# Estimates from a network trained on simulations for known or invented materials (not first-principles results)

[ML-r2SCAN] tetragonal Ca₁₆Y₁₂V₂₁Ga₇ in I4/mmm: predicted band gap = 0.0 eV
[ML-r2SCAN] monoclinic HfTa₇C₁₂ in Cm: predicted band gap = 0.0 eV
[ML-r2SCAN+D4] Ag2MgAlS4 in I-4: predicted band gap = 0.0 eV
[ML-r2SCAN+rVV10] NaGa5S8 in Cmc21: predicted band gap = 2.3 eV